Estimates from a network trained on simulations for known or invented materials:

compound  theory  remark  electron barrier [eV]
TaC(100) (Fm-3m) contact on ZnS(0001)A (P63mc) [4H polytype]  ML-r2SCAN+rVV10 with HSE06 band edges  this method failed a lab check  1.45
Pm-3m IrGe(110) on P63/mmc AgCoO2(10-12)  ML-r2SCAN+rVV10 with HSE06 band edges  this method failed a lab check  1.20